Machine-learning estimates, not calculations

When Mg on Al's site next to Sn on Al's site in wurtzite AlN (P63mc) is calculated with ML-predicted HSE06 (remark: shallow levels aren't counted), the E(+1/0) − E_VBM is 0.23 eV.

We ran surrogate HSE06 on In substituting for C immediately neighbouring a vacant Si site in 3C-SiC (remark: shallow levels aren't counted) and found that its transition level above valence band (0/-1) is 1.55 eV.

When C occupying one O site next to Nb occupying one Hf site in HfO2 (Pca21) is calculated with ML-predicted HSE06 (remark: shallow levels aren't counted), the transition level for +7/+5 relative to the VBM is 1.95 eV.

When the nearest-neighbour configuration of a single Ti atom replacing Zr and one B atom in place of a host Zr atom in monoclinic ZrO2 (P21/c) is calculated with ML-HSE06 (remark: shallow levels aren't counted), the +1/0 thermodynamic level (from VBM) is 0.79 eV.

We ran surrogate HSE06 on Nb on Sn's site next to interstitial N in rutile SnO2 (remark: shallow levels aren't counted) and found that its (+1/0) level measured from the valence band maximum is 1.71 eV.

We ran ML-estimated HSE06 on the Fe_Al-Si_Al pair in alpha-Al2O3 (R-3c) (remark: shallow levels aren't counted) and found that its position of the -2/-3 level above the VBM is 7.77 eV.

We ran estimated HSE06 on interstitial lithium beside beryllium on the aluminum site in rhombohedral LaAlO3 (remark: shallow levels aren't counted) and found that its +2/+1 thermodynamic level (from VBM) is 0.39 eV.

When one Na atom in place of a host Cu atom next to B substituting for Cu in cuprite Cu2O is calculated with ML-HSE06 (remark: shallow levels aren't counted), the +1/0 thermodynamic level (from VBM) is 1.35 eV.

We ran ML-predicted HSE06 on a hydrogen interstitial beside boron at a zinc site in wurtzite ZnO (remark: shallow levels aren't counted) and found that its ε(+2/0) referenced to the valence band edge is 2.52 eV.

When a C atom occupying a Si site next to a Li atom at an interstitial site in α-quartz SiO2 is calculated with ML-estimated HSE06 (remark: shallow levels aren't counted), the +1/0 ionization level above the VBM is 5.77 eV.

We ran ML-HSE06 on a Zr_Ga substitution next to a Ni_i interstitial in monoclinic Ga2O3 (remark: shallow levels aren't counted) and found that its thermodynamic charge transition level (+3/+2) from the valence band is 2.06 eV.

We ran ML-estimated HSE06 on the N interstitial and the In vacancy on neighbouring sites in zinc-blende InP (F-43m) (remark: shallow levels aren't counted) and found that its location of ε(+1/0) above the valence band edge is 0.31 eV.